Estimated by a model fitted to DFT

estimated HSE06 gives a complex of Br in place of one O atom and Sn replacing a Hf atom in monoclinic HfO2 (remark: shallow levels aren't counted) a thermodynamic +3/+1 level above the valence band of 0.68 eV.
ML-HSE06 predicts that the nearest-neighbour configuration of an interstitial N atom and one N atom in place of a host O atom in anatase TiO2 in I41/amd (remark: shallow levels aren't counted) has a transition level above valence band (+2/0) of 2.24 eV.
estimated HSE06 gives interstitial Ga in charge state +1 in SrTiO3 (tetragonal) a long-range migration barrier of 0.94 eV.
estimated HSE06 gives a complex of Ca at a Ga site and Hf in place of one Ga atom in α-GaN a binding energy (positive if they attract) (between neutral defects) of 3.28 eV.
ML-predicted HSE06 gives Al on the Mo site next to Ti substituting for Mo in 2H-MoS2 in P63/mmc (remark: shallow levels aren't counted) a -2/-3 charge-state transition energy above the VBM of 0.88 eV.
ML-predicted HSE06 predicts that Sb on the Ge sublattice immediately neighbouring F at an interstitial site in zinc-blende SiGe in F-43m (an ordered alloy) has a binding energy (positive if they attract) (between neutral defects) of 1.55 eV.
ML-HSE06 gives the Ta_Si-Te_N pair in beta-Si3N4 in P63/m (remark: shallow levels aren't counted) a transition level above valence band (-1/-2) of 4.82 eV.
surrogate HSE06 gives a complex of C at an In site and a Co atom at an interstitial site in In0.5Ga0.5As, with In and Ga in alternate (001) planes (the real alloy is mostly random) a fixed-charge binding energy (q = +2) of -0.04 eV.